crystal & space group & theory & result \\
\hline
CaHNbO4·H2O & Pbcn & ML-hybrid DFT (HSE06) & estimated band gap 5.9 eV \\
tetragonal RhCr$_{4}$ & I4/m & ML-DFT (r2SCAN) & formation energy 0.0 eV/atom \\